amorphous ZrO2 with a crystalline LaAlC2 overlayer by ML-r²SCAN (remark: a learned potential made the glass) → work of separation W_sep without relaxation 3.0 J/m²
amorphous HfSiO4 with a Zn3W overlayer by ML-r²SCAN (remark: a learned potential made the glass) → work of separation W_sep without relaxation 0.6 J/m²
amorphous SiO2 with an Ag3Pt overlayer by ML-r²SCAN (remark: a learned potential made the glass) → work of separation W_sep without relaxation 0.2 J/m²
largely disordered Ba3Ir on amorphous ZrO2 by ML-r²SCAN (remark: a learned potential made the glass) → work of separation W_sep without relaxation 3.0 J/m²